A fitted model's guesses

With ML-r²SCAN, we obtain for trigonal Zr₂Ni₃CuAl₂ [P3m1, No. 156] a plasma frequency of 3.52 eV. With ML-r²SCAN, we obtain for monoclinic AcPt₂In [C2/m, No. 12] a plasma frequency of 3.90 eV. With ML-r²SCAN, we obtain for Hf3TaVNi7Pd6 [R-3m] a plasma frequency of 2.35 eV. Calculations on ScCoPtSn [F-43m] with ML-r²SCAN yield a plasma frequency of 2.92 eV. With ML-r2SCAN+rVV10, we obtain for monoclinic Cr₃MoSe₈ [Pm, No. 6] a plasma frequency of 1.19 eV. With ML-r²SCAN, we obtain for monoclinic Zr₅Co₂ [C2/c, No. 15] a plasma frequency of 1.93 eV. With ML-r²SCAN, we obtain for orthorhombic La₃Ir₃Zn₂ [Cmcm, No. 63] a plasma frequency of 2.49 eV. Calculations on triclinic Co₃W(PO₄)₆ [P1, No. 1] with ML-r2SCAN+U yield a plasma frequency of 0.35 eV. Calculations on tetragonal Y₄CuAg₃ [P4/mmm, No. 123] with ML-r²SCAN yield a plasma frequency of 4.78 eV. Calculations on tetragonal Zn₆In₃Co₃Ni₃Sn [I4mm, No. 107] with ML-r²SCAN yield a plasma frequency of 3.84 eV. Calculations on monoclinic Nb₅Ni₉Pt₄ [C2, No. 5] with ML-r²SCAN yield a plasma frequency of 2.22 eV. With an ML model of the bands' velocities (r2SCAN, with PBEsol's spin-orbit correction), we obtain for cubic Ni₂HfTa [Fm3̄m, No. 225] a plasma energy ħω_p (r2SCAN) of 4.77 eV. With ML-r²SCAN, we obtain for monoclinic La₃Mg₄Sn₂ [C2/m, No. 12] a plasma frequency of 2.20 eV. Calculations on hexagonal Ca₆AgZn₅ [P6̄m2, No. 187] with ML-r²SCAN yield a plasma frequency of 4.32 eV. With ML-r²SCAN, we obtain for trigonal La₃Zn₉Pd₅Pt [P3̄m1, No. 164] a plasma frequency of 3.97 eV. With ML-r²SCAN, we obtain for Sc3Cu2Zn3 [Cmcm] a plasma frequency of 3.29 eV.